Rough figures, taken from calculations and perturbed at random

At the approximate HSE06 level, a complex of B on the Si sublattice and a single Ge atom replacing Si at nearest-neighbour separation in 4H-SiC [P63mc] (remark: at or just beyond a band edge in HSE06) shows a ε(+1/0) referenced to the valence band edge of -0.35 eV.
According to approximate HSE06, the S_O-Y_Hf complex in monoclinic HfO2 (remark: a level of S_O–Y_Hf may be missing) has a thermodynamic +1/-1 level above the valence band of 2.11 eV.
According to approximate HSE06, the Pt_Si-C_i pair in silicon (remark: Pt_Si–C_i(0) can rearrange into a lower defect; the host may rearrange around Pt_Si–C_i(0); Pt_Si–C_i can rearrange into a lower defect) has a 0/-1 thermodynamic level (from VBM) of 0.41 eV.
At the approximate HSE06 level, a single Zr atom replacing Si and a vacant O site side by side in α-quartz SiO2 shows a ε(0/-1) − E_V of 6.47 eV.